A fitted model's guesses for known or invented materials

Compound & Symmetry & Case & Theory & Remark & Result \\
\hline
cubic BaSe(100) on top of orthorhombic LaInO₃(100) & - & - & ML-r2SCAN+rVV10 & this method failed a lab check & ideal work of separation 0.76 J m⁻² \\
NaLiCu2O4 & Cm & - & ML-HSE06 with spin-orbit coupling where it matters, over all directions & - & electron band mass 0.98 m_e \\
orthorhombic BaPdS₂(010)/rhombohedral BaNiF₆(112̄0) interface & - & - & ML-r2SCAN+rVV10 with HSE06 band edges & - & valence band lineup (BaPdS₂ measured from BaNiF₆) 2.86 eV \\
CaCoGe₂O₆ & R3̄ & - & ML-r²SCAN & - & ΔHf -2.07 eV/atom \\
(100)-oriented La(OH)₂Cl surface & P2₁/m & from the bulk band edges & ML-HSE & - & valence band maximum below the vacuum level 7.91 eV \\
Ir₃W/a-ZrO₂, with 4.5 interfacial O atoms per nm² & - & - & ML-r²SCAN & a learned potential made the glass; this method failed a lab check & effective work function of the metal on the dielectric 5.03 eV \\
BaAg₂SiSe₂S₂ & C2 & - & ML-HSE & - & predicted band gap Eg 1.51 eV \\
Sc₅PbS₄ & Immm & - & ML-HSE & - & predicted band gap Eg 0.00 eV \\
tetragonal TlInSe₂(110) covered by cubic VN(100) & - & - & ML-r2SCAN+rVV10 with HSE06 band edges & this method failed a lab check & electron barrier height -0.01 eV \\
Sm₂Rh₃Ge₅ & Ibam & - & ML-r²SCAN & 4f levels left out & predicted band gap Eg 0.00 eV \\
Li₂Ti₆O₁₃ (lithium hexatitanate) & C2/m & Nb_Ti defect, in the growth limit that most favours this defect & ML-r2SCAN with HSE06 band edges & further charges may be stable & energy of defect formation with the Fermi level at the gap centre -0.67 eV \\
amorphous P61Si31Ir8 oxynitride with 39% N & - & - & ML-r2SCAN+rVV10 & a learned potential made the glass & E-modulus 111 GPa \\
Cd₃Ge₅Te₄Se₅ & C2/m & - & ML-r2SCAN+rVV10 & - & predicted band gap Eg 0.33 eV \\
(213̄0)-oriented Mo₃Se₄ surface & P6₃/m & - & ML-r²SCAN & - & vacuum work function 5.30 eV \\
Al3CrO6 & Im-3 & - & ML-r2SCAN+U and HSE06 & - & static dielectric constant 10.4 \\
(110)-oriented LiTbRhGa surface & F4̄3m & - & ML-r²SCAN & - & vacuum work function 3.28 eV \\
Ca₃Ag₄Ga₂ & Imm2 & - & ML-r²SCAN & - & modulus of elasticity in shear 20.2 GPa \\
LiBaLaF₆ & P3 & - & ML-HSE & - & ΔHf -3.79 eV/atom \\
monolayer Bi2Te3 on W(110) & - & - & ML-r2SCAN+rVV10 with HSE06 band edges & this method failed a lab check & electron barrier height -0.61 eV \\
Ra8Al3Sn9As4 & Cmmm & - & ML-r2SCAN+rVV10 & - & predicted band gap Eg 0.00 eV \\
MoO₂Cl₂ (molybdenum dichloride dioxide) & Cmc2₁ & - & ML-r²SCAN & - & static dielectric constant 6.05 \\
glassy aluminum sodium silicon oxide (Al₀.₄₉Na₀.₃Si₀.₂₁O₁.₃₀₅) & - & - & ML-r²SCAN & a learned potential made the glass & low-frequency dielectric constant 6.69 \\
Ra2SrY2Cu2PtO10 & C2/m & - & ML-r²SCAN & without LO-TO splitting & highest optical phonon frequency at Γ 642 cm^-1 \\
Rb2Pb3N10 & Pnma & Pb vacancy & ML-r2SCAN with HSE06 band edges & further charges may be stable & charge-state transition level (0/1-) referenced to the VBM 0.64 eV \\
K₃Sc₃ZrTe₈ & R3̄m & K interstitial migration, ion charge: 2, path: the easiest & ML-r2SCAN on a learned potential's paths & - & diffusion barrier 0.46 eV \\
Ca₁₂Al₁₄O₃₃ (C12A7) & Pca2₁ & - & ML-PBE0 & - & static dielectric constant 8.1 \\
crystalline HfTl/a-ZrO₂ & - & - & ML-r²SCAN & a learned potential made the glass & unrelaxed work of separation 2.91 J m⁻² \\
(001)-oriented LiTa₃Os₄ surface & I4₁/amd & - & ML-r²SCAN & - & vacuum work function 3.69 eV \\
CuAu(101)/PdCoO₂(011̄2) (delafossite type) stack & - & - & ML-r2SCAN+rVV10 & this method failed a lab check & ideal work of separation 1.74 J m⁻² \\
Ru (ruthenium) & P6₃/mmc & strontium dissolved at low concentration & ML-r²SCAN & - & dissolution energy from the elemental solute 4.83 eV \\
Cs5Mn5I9Cl6 & C2/c & - & ML-r2SCAN+rVV10 & - & predicted band gap Eg 3.10 eV \\
La₂GeF₂ & P3̄m1 & - & ML-HSE & - & ε∞ 10.3 \\